Estimated by a model fitted to DFT

* Fm-3m YSb(100) on Fm-3m ThP(100): ML-predicted r2SCAN+rVV10 work of interfacial separation 0.76 J/m^2
* TaNi3(001)/Co2MnAl(100) junction: ML-predicted r2SCAN+rVV10 work of interfacial separation 4.5 J/m^2